Properties predicted by machine learning for known or invented materials (not simulated directly).

We ran ML-r²SCAN on the PaPt5In(113) surface (space group P4/mmm) and found that its surface energy per unit area is 1.50 J/m2.
We ran ML-r²SCAN on the Be2PN3(132) surface (space group Imm2) and found that its surface energy per unit area is 2.54 J/m2.
We ran ML-r²SCAN+rVV10 on the C4H5AgN2(001) surface (space group P21/c) and found that its surface energy per unit area is 0.27 J/m2.
When the WFeNiIr(1110) surface (space group I-4m2) is calculated with ML-r²SCAN, the surface energy per unit area is 2.89 J/m2.
We ran ML-GGA-PBEsol on the TiPtF6(110) surface (space group C2) and found that its surface energy per unit area is 0.31 J/m2.
We ran ML-r²SCAN on the Al2TeO5(101) surface (space group Pnma) and found that its surface energy per unit area is 0.69 J/m2.
When the (211) surface of YMgInS4 (space group Imma) is calculated with ML-r²SCAN+rVV10, the surface energy per unit area is 0.78 J/m2.
When the Ca2TiPoO6(0001) surface (space group R3) is calculated with ML-r²SCAN, the surface energy per unit area is 0.81 J/m2.
We ran ML-r²SCAN on the AgPb2Nb3O10(10-13) surface (space group P3m1) and found that its surface energy per unit area is 0.79 J/m2.
When the (111) surface of Zn9As4Te11 (space group Pmm2) is calculated with ML-r²SCAN+rVV10, the surface energy per unit area is 0.49 J/m2.
When the BaZn4(001) surface (space group I4/mmm) is calculated with ML-GGA-PBEsol, the surface energy per unit area is 0.80 J/m2.
We ran ML-r²SCAN on the (10-10) surface of HfZr4C4 (space group P63/mmc) and found that its surface energy per unit area is 2.19 J/m2.
When the BaY5Tl2(110) surface (space group Immm) is calculated with ML-r²SCAN, the surface energy per unit area is 0.79 J/m2.
We ran ML-r²SCAN on the dicalcium pyrophosphate(331) surface (space group Fd-3m) and found that its surface energy per unit area is 0.50 J/m2.
We ran ML-r²SCAN on the ScCu2As2(012) surface (space group Pnma) and found that its surface energy per unit area is 0.81 J/m2.
When the V10O13(20-1) surface (space group C2/m) is calculated with ML-r²SCAN, the surface energy per unit area is 1.40 J/m2.
We ran ML-r²SCAN on the Sb5Te4Se(71-2) surface (space group C2/m) and found that its surface energy per unit area is 0.16 J/m2.
When the (112) surface of LiEu2Al (space group P4/mmm) is calculated with ML-r²SCAN, the surface energy per unit area is 0.68 J/m2.
When the TlCaLaSi3O9(11-1) surface (space group Cc) is calculated with ML-r²SCAN, the surface energy per unit area is 0.86 J/m2.
When the (113) surface of Y2Ir4InSi3 (space group P-4m2) is calculated with ML-r²SCAN, the surface energy per unit area is 1.64 J/m2.
We ran ML-r²SCAN on the ErAuSn(110) surface (space group F-43m) and found that its surface energy per unit area is 1.41 J/m2.
When the CaCd(SO4)2(001) surface (space group I-4m2) is calculated with ML-r²SCAN, the surface energy per unit area is 0.50 J/m2.
We ran ML-r²SCAN on the PdPo7O16(11-1) surface (space group P1) and found that its surface energy per unit area is 0.59 J/m2.
When the (102) surface of BaRu2P2 (space group I4/mmm) is calculated with ML-r²SCAN, the surface energy per unit area is 1.37 J/m2.
When the In15CrSe16S8(110) surface (space group Cm) is calculated with ML-r²SCAN+rVV10, the surface energy per unit area is 0.42 J/m2.
When the Ho2SnSb(111) surface (space group Cmcm) is calculated with ML-r²SCAN, the surface energy per unit area is 0.74 J/m2.
We ran ML-r²SCAN on the Sr3LiZnI8Br(001) surface (space group Pnma) and found that its surface energy per unit area is 0.14 J/m2.
We ran ML-r²SCAN on the SrSnP2S2O14(10-11) surface (space group P-3) and found that its surface energy per unit area is 0.66 J/m2.
When the Co2Ni5Al(112) surface (space group P4/mmm) is calculated with ML-r²SCAN, the surface energy per unit area is 2.16 J/m2.
When the AgAsS(010) surface (space group Pnma) is calculated with ML-r²SCAN, the surface energy per unit area is 0.34 J/m2.
We ran ML-r²SCAN on the Ag2ZnBi(112) surface (space group P4/mmm) and found that its surface energy per unit area is 0.48 J/m2.
We ran ML-r²SCAN+rVV10 on the (105) surface of Ag3TaTe4 (space group I-42m) and found that its surface energy per unit area is 0.33 J/m2.